compound & space group & case & method & remark & result \\
\hline
Sb3Al gate electrode on amorphous HfSiO4, interfacial oxygen 4.5 nm⁻² & - & - & ML-DFT-r2SCAN & a learned potential made the glass & work of adhesion Wad for rigid separation 1.79 J/m^2 \\
amorphous Ni98Y2 oxynitride with 71% N & - & - & ML-r²SCAN+rVV10 & a learned potential made the glass & Young modulus 107 GPa \\
interface between NbRh and AlAs(001) & - & - & ML-DFT-r2SCAN & - & interfacial energy 0.63 J/m^2 \\
Zn2ZrO4 & P4322 & Zr vacancy & ML-r²SCAN with HSE06 band edges & further charges may be stable & (0/+) defect level above the top of the valence band 1.05 eV \\
Zn(0001) contact to monolayer InSe & - & - & ML-r²SCAN+rVV10 with HSE06 band edges & this method failed a lab check & Schottky barrier height for electrons 0.21 eV \\
Ba4As2Se & No. 8 & - & ML-DFT-r2SCAN & - & Tr(κL)/3 of the isotopically pure material at 300 K (BTE, r2SCAN functional) 0.91 W/m-K \\
Ir2LaSi2 & No. 8 & - & ML-DFT-PBEsol & - & G 78 GPa \\
Lu2NiTa2Si4 & P21 & - & ML-DFT-r2SCAN & - & formation energy per atom -0.71 eV atom⁻¹ \\
amorphous Ge92B8 oxynitride with 19% N & - & - & ML-DFT-r2SCAN & a learned potential made the glass & zero-frequency dielectric constant 7.05 \\
Ba2Zn3Ge3PbSe12(100) surface & No. 11 & - & ML-r²SCAN+rVV10 & - & ionization energy 5.48 eV \\
Co3Fe2Ca & No. 63 & - & ML-DFT-r2SCAN & - & estimated band gap 0.00 eV \\
MoZn3Be5MgN8 & No. 2 & - & ML-DFT-r2SCAN & without LO-TO splitting & highest optical phonon frequency at Γ 901 cm^-1 \\
TaAgTeO6(0001) surface & No. 163 & - & ML-DFT-r2SCAN & - & ionization energy 6.01 eV \\
Si0.65Ti0.25Ta0.1O2.05 glass & - & - & ML-DFT-HSE06 & a learned potential made the glass & estimated gap with tail states 4.82 eV \\
In0.8125Al0.1875As/InP on In0.625Al0.375P(001) & - & - & ML-HSE06+SOC & this method failed a lab check & CBO (second layer relative to the first layer) 0.18 eV \\
Pbcn CaNb2O6(010) on Fd-3m Si(111), fit 2 & - & - & ML-r²SCAN+rVV10 with HSE06 band edges & - & VBO (film relative to the substrate) -4.08 eV \\
bilayer ZrNbSe4 & - & - & ML-r²SCAN+rVV10 & this method failed a lab check & reversible work of separation per unit interface area 0.339 J/m^2 \\
HfN(100) contact to monolayer MoTe2 & - & - & ML-r²SCAN+rVV10 & - & work of adhesion W_adh for rigid separation 1.43 J/m^2 \\
SrEr2O6 & P-31m & - & ML-DFT-r2SCAN & - & effective mass (holes) 3.01 m_e \\
NaCl(110) [Fm-3m]/CaTe(10-10) [P6_3mc] heterointerface, lattice match 2 & - & - & ML-r²SCAN+rVV10 with HSE06 band edges & - & VBO (film relative to the substrate) -3.35 eV \\
AuCu3 on AlN(000-1) & - & - & ML-DFT-r2SCAN & - & interfacial energy 1.92 J/m^2 \\
RbAcNb2Ag6S10 & R-3m & - & ML-r²SCAN+rVV10 & - & effective mass (holes) 0.71 m_e \\
V4CuAuO12 & C2/c & - & ML-DFT-r2SCAN & without LO-TO splitting & highest optical phonon frequency at Γ 985 cm^-1 \\
MgI2(0001) [P-3m1]/Ag3PSe4(010) [Pmn2_1] heterointerface & - & - & ML-r²SCAN+rVV10 with HSE06 band edges & - & VBO (film relative to the substrate) -1.09 eV \\